Estimates, from a fitted model

For each compound: ML-estimated surface electron affinity [electron volts]; ML-estimated T_m [K]; ML-estimated shear modulus μ [gigapascals]
Ge1 K2 Se4 Sr1 (P3₁) is 2.95, 1167, 12.5
C1 I3 N2 Rb5 Sn1 is 1.71, 759, 6.6
Cu1 Dy1 Hg1 Te3 is 3.83, 1148, 18.1
Ba4 Ga2 S3 Se4 is 2.33, 1426, 21.5
B2 Cl1 H5 N6 Pb1 S1 is 3.35, 622, 10.8
GeH₁₀C₆I₃N₄ is 3.38, 525, 5.7
thulium(III) telluride is 4.07, 1809, 23.7
Ca3 Cd4 S5 Se2 is 3.66, 1491, 25.3
Sn0.2987Ge0.6969Te (Fm-3m) is 4.24, 886, 21.5
Ag₂ZnSnSe₀.₁₅Te₃.₈₅ is 4.77, 961, 15.3
Ga₀.₀₄Al₀.₉₆Sb is 3.92, 1224, 30.8
S3 Te1 is 4.20, 527, 9.9
Al1 Ca3 P3 is 2.44, 1700, 35.2
germanium(II) oxide is 3.72, 1023, 32.5
Ca6 S5 Se1 is 2.12, 2492, 41.1
BaCu1.7Rb0.3SnS4 is 3.28, 1180, 23.0